Provenance: each value below was estimated by a machine-learned model emulating the named method, and none was calculated or measured. Some random noise has been added.

According to estimated HSE06, the binding energy for a single C atom replacing S next to Ti at an interstitial site in WS2 (P63/mmc) (remark: all defects neutral) equals 3.3 eV.
For the binding energy (separated minus paired, all defects neutral) for the nearest-neighbour pair of one Ba atom in place of a host Ga atom and Cl substituting for As in GaAs (F-43m), the estimated HSE06 value is 3.0 eV.
For a defect pair in InGaAs2 with a vacancy on the Ga sublattice next to Sc occupying one In site, we find the estimated HSE06 defect binding energy (pair and separate parts all uncharged, positive means bound) to be about 0.13 eV.
The complex binding energy (sum of the two neutral formation energies minus that of the neutral pair) for interstitial W and a single P atom replacing O side by side in β-Ga2O3, according to estimated HSE06, is 2.9 eV.
Turning to a single O vacancy immediately neighbouring the Y_N substitutional defect in orthorhombic Si2N2O, the estimated HSE06 binding energy (energy released when two neutral defects form a neutral pair) amounts to 3.2 eV.
Evaluating the neutral complex binding energy for Ni at an interstitial site adjacent to Al on the Ga sublattice in zinc-blende GaSb with estimated HSE06 gives about 0.47 eV.
For Bi occupying one F site paired with the H interstitial at nearest-neighbour distance in fluorite CaF2, the binding energy (drop in energy from two distant neutral defects to one neutral pair) at the estimated HSE06 level of theory is 4.42 eV.
The defect binding energy (pair and separate parts all uncharged, positive means bound) that estimated HSE06 assigns to the Se-on-F substitution and an extra O atom between lattice sites in adjacent positions in the fluorite CaF2 lattice is 2.7 eV.
In estimated HSE06, the pair binding energy (energy of the isolated neutral defects minus that of the neutral pair) associated with the Sr_Zn substitutional defect in the first coordination shell of the N interstitial in crystalline InGaZnO4, with Ga and Zn ordered in rows is 0.50 eV.
The predicted binding energy (cost of moving the two defects far apart, all species neutral) for Cl substituting for C and an extra Al atom between lattice sites in adjacent positions in the SiC (F-43m) lattice, using estimated HSE06, is -0.79 eV.
